At the ML-r2SCAN meta-GGA level, Ag2 Au1 Ba1 (Cmcm) shows a ρλ along the worst axis of 43.5 ×10⁻¹⁶ Ω m².
At the ML-HSE06 hybrid DFT level, apatite-type Cd₅(PO₄)₃Cl shows an index of refraction of 1.77.
According to ML-r2SCAN+U shifted to the HSE06 gap, Cr1 F6 Li1 Tl2 (Fm3̄m) has a lowest photon energy with direct absorption coefficient α_dir ≥ 1 μm⁻¹ of 5.28 eV.
At the ML-r2SCAN meta-GGA level, stannite CuZn₂InSe₄ shows an effective e_33 along the optimum direction of 0.07 C/m².